Machine-learning estimates, not calculations

Formula, Functional, Remark, Work of separation per unit area [J/m^2]
cubic DyH2 (110)/orthorhombic ZrGe2 (021) stack, estimated r2SCAN+rVV10, -, 1.46
I4/mcm Cr5B3(101) on P21/c Pd7Se2(001), estimated r2SCAN+rVV10, -, 3.94
tetragonal CdSnP2 (110)/4H-CdBr2 (0001) stack, estimated r2SCAN+rVV10, -, 0.17
hexagonal Cr2AlC (0001)/rock-salt InTe (100) stack, estimated r2SCAN+rVV10, -, 2.5
cubic HfN (100)/hexagonal ZnO (10-10) stack, estimated r2SCAN+rVV10, this method failed a lab check: work of separation, 2.32
P63/mmc TaS2(0001) on Pnma IrSi(101), estimated r2SCAN+rVV10, -, 1.14
orthorhombic CaAg (001)/trigonal Ta2C (01-11) stack, estimated r2SCAN+rVV10, -, 2.24
monoclinic CoGe (100)/tetragonal Nb5Te4 (110) stack, estimated r2SCAN+rVV10, -, 1.38